Compound, Space group, System, Theory, Remark, Result
Y5Sn3/AlP(110) stack, -, -, ML-r²SCAN, -, interface energy -0.14 J/m²
Sr2YO3, P4/nmm, -, ML-r²SCAN, -, estimated band gap 0.00 eV
P-4m2 AlGaAs2(112) [zincblende (110)] on Pnma Li3PO4(101), -, -, ML-r2SCAN+rVV10 with HSE06 band edges, -, valence offset (film less substrate) 3.61 eV
Lu2O2Se, P-3m1, -, ML-r²SCAN, -, mean electron mass 0.55 m_e
GaInZnSe2S2, P21/c, at 300 kelvin, ML-r²SCAN, -, isotopically pure lattice thermal conductivity 5.3 W/(m K)
"cubic LiF(100) grown on tetragonal AgYTe2(100), lattice match 2", -, -, ML-r2SCAN+rVV10 with HSE06 band edges, -, valence offset (film less substrate) -3.65 eV
strontium yttrium tantalate(110) surface, Fm-3m, from the bulk band edges, ML-r²SCAN, -, ionization energy 5.88 eV
InCuTi3(130) surface, Cmcm, -, ML-r²SCAN, -, adsorption energy of F by r2SCAN -2.69 eV
amorphous La12.7Ta12.4Ti8.3O66.6, -, -, ML-r2SCAN with HSE06's shift, a learned potential made the glass; this method failed a lab check, estimated Tauc gap 4.58 eV
amorphous Ta14.7Ti7Nb5.2Al3.7O69.4, -, -, ML-r2SCAN+rVV10, a learned potential made the glass, Young's modulus 94 GPa
Hg2Cs2GeCl2F5, R3, -, ML-r2SCAN+rVV10, -, bulk modulus 19.8 GPa
Zn2SrAs2, P-3m1, "neutral zinc vacancy defect, Zn-rich growth conditions", ML-r2SCAN+rVV10, -, defect formation energy 1.51 eV
"interface between largely disordered Cu3Zr and a-HfO2, with 7 O/nm² at the interface", -, -, ML-r²SCAN, a learned potential made the glass, unrelaxed work of separation 3.82 J/m²
CdLaCsTe3, Cmcm, -, ML-r2SCAN+rVV10, -, mean lattice thermal conductivity with one isotope of each element at 300 K by the Boltzmann equation in r2SCAN 0.86 W/(m K)
amorphous Sr11.6Nb11Ta6.8Si4.8O65.8, -, -, ML-r²SCAN, a learned potential made the glass, formation energy -3.01 eV/atom
MoCuAg2, Amm2, -, ML-PBEsol, -, bulk modulus 151 GPa
interface of ZnS1−xSex (x = 0.625) with InAs1−xPx (x = 0.3125) on InP(001), -, -, ML-HSE06+SOC, this method failed a lab check, electron barrier from the first layer into the second -0.60 eV
monolayer WSSe (S side down) on NiSi2(111), -, -, ML-r2SCAN+rVV10 with HSE06 band edges, this method failed a lab check, electron barrier 0.54 eV
"orthorhombic YScO3(110) grown on cubic Ge(100), lattice match 2", -, -, ML-r2SCAN+rVV10 with HSE06 band edges, -, valence offset (film less substrate) -3.55 eV
Zn2CaI2O6F4, C2/c, -, ML-r²SCAN, -, hole mass 5.3 m_e
amorphous Zr21.9Hf14.6O44.4N19, -, -, ML-r2SCAN+rVV10, a learned potential made the glass, formation energy -3.05 eV/atom
Pd3Ta4Se, Amm2, -, ML-r²SCAN, -, shear modulus 53 GPa
amorphous Zr17.8Si13.7Sr2.7O65.8, -, -, ML-r2SCAN+rVV10, a learned potential made the glass, density 4.09 g/cm³
Mg3Na2Br8, R-3m, -, ML-r²SCAN, -, estimated band gap 4.80 eV
ZnAgPS4, Pna21, -, ML-r²SCAN, without LO-TO splitting, top optical phonon 547 cm-1
ZrPd3 on ZnO(0001), -, -, ML-r2SCAN with HSE06 band edges, this method failed a lab check, electron barrier -0.57 eV
SnOSe, P213, oxygen vacancy defect, ML-HSE06, further charges may be stable, transition level above valence band (+1/0) 0.84 eV
CuCoTi2(212) surface, P4/mmm, -, ML-r²SCAN, -, work function 3.81 eV
Sr4SeIr, P4/mmm, -, ML-r²SCAN, -, energy of formation -0.80 eV/atom
PtIn2 on 3C-SiC(001), -, -, ML-r2SCAN with HSE06 band edges, this method failed a lab check, electron barrier 0.77 eV
Na(110) on top of spinel-structured MgAl2O4(001), -, -, ML-r2SCAN+rVV10 with HSE06 band edges, -, electron barrier 1.74 eV
TaSnAlO6(0001) surface, P-3m1, -, ML-r²SCAN, -, surface energy 1.30 J/m2